Approximate values: calculated results with some random noise added.

Q: What is the approximate r²SCAN top of the highest hop in which the guest moves for diffusion of the $\mathrm{As_{P}}$-$\mathrm{V_{P}}$ complex in GaP (singly positive)? A: 2.06 eV.
For Zn migration by the vacancy mechanism in Al2O3 (C2/m, θ-phase, on Al's site, paired with a vacancy of Al, charge -4) (remark: The guest and the vacancy have formal charges of one sign, so they may repel, and be kept together only by the definition), the top of the highest hop in which the guest moves expected from approximate r²SCAN is about 1.90 eV.
In this work, the top of the highest hop in which the guest moves for diffusion of the $\mathrm{C_{O}}$-$\mathrm{V_{O}}$ complex in α-quartz SiO$_2$ (doubly negative) (remark: The r2SCAN search in the smaller supercell gave a path whose top lies 0.4 eV above this path's highest saddle in that same cell; In r2SCAN a form with the empty site further from the guest, or the host further rearranged, lies up to 0.8 eV below the lowest compact form; The r2SCAN search in 72 sites also met a path whose top is at only about 4.2 eV; The lowest form's or the saddle's largest moves, in the smaller cell and then in HSE06, add up to over 0.8 Å, so HSE06's value is less sure) at the approximate HSE level is about 3.9 eV.
The entry for diffusion of the $\mathrm{Re_{Zr}}$-$\mathrm{V_{Zr}}$ complex in rock-salt ZrN (remark: The lowest form has the vacancy as far from the guest as the definition allows, so they may repel, and be kept together only by the definition) records the approximate r²SCAN top of the highest hop in which the guest moves as 3.16 eV.
Applied to diffusion of the $\mathrm{Zn_{Cd}}$-$\mathrm{V_{Cd}}$ complex in CdTe (doubly negative), approximate r²SCAN gives the top of the highest hop in which the guest moves as about 1.16 eV.
